formula  space group  theory  remark  result
β-Al0.5In0.25Ga1.25O3/β-Al1.5Ga0.5O3 on β-AlGaO3(−201)  -  an ML model of a dielectric-dependent hybrid+SOC  this method failed a lab check  conduction band offset (β-Al₁.₅Ga₀.₅O₃ relative to β-Al₀.₅In₀.₂₅Ga₁.₂₅O₃) 1.04 eV
SnCa₃Sr₁₀Te₁₄  Immm  ML-r2SCAN+rVV10  -  effective mass (holes) 1.43 m_0
MnBe/a-ZrO₂  -  ML-r²SCAN  a learned potential made the glass; this method failed a lab check  effective work function 3.94 eV
amorphous Ga64Sn20Si16 oxide  -  ML-r²SCAN  a learned potential made the glass  static dielectric constant 10.7